Machine-learning estimates.

ML-r2SCAN meta-GGA run on La-Al-Cu compound La₃Al₄Cu₄ (R3m) finished: 13 component of the elastic stiffness tensor in Voigt notation = 53 GPa
ML-r2SCAN meta-GGA run on Cu4Sn2IrPt (P4/mmm) finished: ρ × λ (worst axis) = 13 ×10⁻¹⁶ Ω m²